ML-r2SCAN+rVV10 gives the rhombohedral KNdS2(0001)/cubic SiGe(110) interface (remark: this method failed a lab check) a W_sep of 0.3 J/m².
ML-GGA-PBEsol predicts that Ta16BiSb(001) surface (space group P21/m) has a work function of 4.3 eV.
ML-HSE predicts that Gd3Ga5O12 (space group P1) has an ion-clamped dielectric constant of 3.8.
ML-r²SCAN gives MgLa deposited on Ge(100) a γ_int of -1.8 J/m².
ML-r2SCAN+rVV10 gives Si12H12BN8As (space group P-1) a hole effective mass of 3.0 m₀.
ML-r²SCAN predicts that the tin–calcium anti-site defect pair in Ca2SnO4 (space group Cmce) (charge: 0) has an antisite pair formation energy (nearby sites) of 2.4 eV.
ML-r2SCAN with hybrid band edges predicts that AlLuO3 deposited on 1L-MoSe2 (remark: a learned potential made the glass; this method failed a lab check) has a CBO (insulator relative to the semiconductor) of 2.4 eV.
ML-r²SCAN predicts that the (111) surface of Fe3AlH (space group Pm-3m) has a surface formation energy of 1.8 J/m².
ML-r²SCAN predicts that Hf2AlSi2(310) surface (space group P4/mbm) has a work function of 4.2 eV.
ML-r²SCAN gives BaAgAl6 (space group P4/mmm) a plasma energy of 4.2 eV.
ML-DD-RSH-CAM gives Hf on the N site in CaHfN2 (space group P63/mmc) (remark: further charges may be stable) an ε(0/-) − E_v of 1.7 eV.
ML-r²SCAN predicts that Al4Ir6Rh5(100) surface (space group I4/mmm) has a work function of 4.8 eV.
ML-r²SCAN gives Co4NiIr5 (space group P2/c) an E_f of 0.0 eV atom⁻¹.
ML-r2SCAN+rVV10 predicts that Pr4Sm3BiSe12(011) surface (space group P-1) (remark: 4f levels left out) has an ionisation energy of 5.6 eV.
ML-r2SCAN+rVV10 with HSE06 band edges predicts that Cu(001) deposited on InTaO4(−111) has a Φ_Bn of 2.0 eV.
ML-r²SCAN predicts that NaCa4Sc2B8O18Br3 (space group P42nm) has a static dielectric constant of 8.